A fitted model's guesses for real and hypothetical materials (not first-principles results)

Formula  Space group  Theory  Result
Nb2 Pb2 Pt1 Ru1  I-42d  ML-r²SCAN  Poisson's coefficient ν 0.341
Ca1 S6 Sc4  Cmcm  ML-r²SCAN  density of states at the Fermi level 0.346 per eV per atom
Ca2 Ge4 Pt3 Ta1  P-62m  ML-r²SCAN  first (lowest) plasmon energy 16.0 eV
Ca1 O3 Ti1  Pnma  ML-r2SCAN shifted to the HSE06 gap  RI at 589 nm 2.32